According to ML-r2SCAN, Ta4Li2O11 (#167) (at a temperature of 300 K) has a κ-weighted median phonon relaxation time of 2.92 ps.

At the ML-r2SCAN level, Lu2Ca7BaAs14O46 (#119) (at a temperature of 300 K) shows a κ-weighted median phonon relaxation time of 6.3 ps.

At the ML-r2SCAN level, BaCr4S7 (P21/c) (at 300 K) shows a κ-weighted median phonon relaxation time of 3.10 ps.

At the ML-r2SCAN level, SnNb2Pr2O10 (#15) (at a temperature of 300 K) shows a κ-weighted median phonon relaxation time of 5.8 ps.

According to ML-r2SCAN, Al2SeS2 (Imm2) (at 300 K) has a κ-weighted median phonon relaxation time of 23.2 ps.

According to ML-r2SCAN, Na2CN2 (I4/mmm) (at 300 K) has a κ-weighted median phonon relaxation time of 3.05 ps.

According to ML-r2SCAN+U, CaFePb(AsO4)3 (R3c) (at 300 K) has a κ-weighted median phonon relaxation time of 3.35 ps.

At the ML-r2SCAN level, Ca7ZrB6O18 (#148) (at a temperature of 300 K) shows a κ-weighted median phonon relaxation time of 2.31 ps.

According to ML-r2SCAN+U, WYSr2O6 (#14) (at a temperature of 300 K) has a κ-weighted median phonon relaxation time of 7.8 ps.

According to ML-r2SCAN, TiO2F (P4/mbm) (at 300 K) has a κ-weighted median phonon relaxation time of 1.66 ps.

According to ML-r2SCAN, LiGeAlO4 (#82) (at a temperature of 300 K) has a κ-weighted median phonon relaxation time of 17.1 ps.

According to ML-r2SCAN, CrBH6C4N2F5 (#15) (at a temperature of 300 K) has a κ-weighted median phonon relaxation time of 2.06 ps.